1. SiSe2 in P21/c, Al-on-Si substitution: ML-HSE06 hybrid DFT (remark: further charges may be stable) transition level above valence band (0/-1) 0.6 eV
2. P21/m HfS3(001)/I4mm Pb2ZrTiO6(110) [perovskite (100)]: ML-r²SCAN+rVV10 with HSE06 band edges valence offset (film less substrate) -1.1 eV
3. 1T-TaSe2 contact to 1L BiOI: ML-r²SCAN+rVV10 with HSE06 band edges (remark: this method failed a lab check) electron barrier 0.2 eV
4. HoAsO4 in I41/amd, Zr on Ho's site: ML-r²SCAN with HSE06 band edges (remark: further charges may be stable; 4f levels left out) transition level above valence band (+1/0) 4.6 eV
5. AlP0.125As0.875/Ga0.6875In0.3125As heterojunction, coherently strained to (001)-oriented In0.25Al0.75As: ML-HSE06+SOC (remark: this method failed a lab check) electron barrier from the first layer into the second -0.4 eV
6. Li6NI3 in Ibca: ML-r2SCAN meta-GGA hole mass 11 m_e
7. Co(0001)/HfO2(110) (polar orthorhombic hafnia structure) interface: ML-r²SCAN+rVV10 with HSE06 band edges electron barrier 2.8 eV
8. Pt(001)/Al2SiO5(001) (andalusite type) interface: ML-r²SCAN+rVV10 with HSE06 band edges electron barrier 4.3 eV
9. Gd2MnCuSeO5 in P2/c: ML-r2SCAN meta-GGA shear modulus 48 GPa
10. (210) Zr3Ir3SiP2 surface in Pnma: ML-RPBE adsorption energy of CO by RPBE -1.6 eV
11. Cu3Au(111) contact to 1L ZrNCl: ML-r²SCAN+rVV10 unrelaxed work of separation 0.3 J/m²
12. CaAg4Zn2 in I4/mmm: ML-r2SCAN meta-GGA bulk modulus 80 GPa
13. Ba2CaInGa2Cu2 in P23, (110) surface: ML-r²SCAN+rVV10 work function 2.5 eV
14. Y3MgZn7Ni in P4mm: ML-HSE06 hybrid DFT predicted band gap 0.0 eV
15. Re3Ni3BC in R-3m: ML-r2SCAN meta-GGA shear modulus 125 GPa
16. amorphous silicon aluminum strontium oxide (Si0.42Al0.31Sr0.27O1.575): an ML model of a learned potential density 3.1 g/cm³